These calculated values have been blurred a little, so none is exact.

The association energy (Ca_Hf[−2] + N_O[+2] → (Ca_Hf–N_O)[0], positive if bound) that approximate r²SCAN assigns to Ca on Hf's site next to N on O's site in monoclinic HfO2 (P21/c) is 1.4 eV.
At the approximate HSE level, the maximum E_saddle among steps that move the dopant for migration of the Si_Y–V_Y pair in bixbyite yttrium oxide (q=-2) is 1.9 eV.
The approximate HSE value of the (−1/0) thermodynamic transition level below the conduction band edge for a Cl–Al defect pair (Cl_O–Al_Zr) in monoclinic zirconia is about 0.12 eV.
The predicted CBO (second layer relative to the first layer) for the AlAs0.9375P0.0625/Al0.375Ga0.625As0.8125P0.1875 heterojunction, coherently strained to (001)-oriented GaAs, using approximate HSE06 + spin-orbit coupling, is about 0.19 eV.
The (−3/−2) thermodynamic transition level below the conduction band edge obtained with approximate HSE for a H–Ge defect pair (H_i–Ge_La) in A-type lanthanum oxide (remark: the host may rearrange around Ge_La–H_i(-2); some electrons of Ge_La–H_i(-3) may be the host's own; the host may rearrange around Ge_La–H_i(-3)) is 0.05 eV.
Result for migration of the Mg_Al–V_Al pair in θ-alumina (q=-4), approximate r²SCAN level, maximum E_saddle among steps that move the dopant: about 2.2 eV.
Within the approximate HSE approximation, the solute segregation energy ΔE_seg referenced to a bulk-like site in Ge for Be replacing Ge or Si at the interface between Ge and the Si(110) substrate (areal density 1.59 × 10¹⁴ cm⁻²) takes the value about 0.2 eV.
The (+1/+2) thermodynamic transition level above the valence band edge that approximate r²SCAN assigns to F on C's site next to Sc on Si's site in 4H-SiC (P63mc) is 0.9 eV.
Approximate r²SCAN predicts the segregation energy per defect for a Σ13(134) grain boundary in Mo with O in hole 3 and C for its roomy atom and its tight atom taken out to be about -1.5 eV.
The association energy (Cl_S[0] + Mo_W[0] → (Cl_S–Mo_W)[0], positive if bound) that approximate r²SCAN assigns to a Mo–Cl defect pair (Mo_W–Cl_S) in 2H-tungsten disulfide is about 0.8 eV.
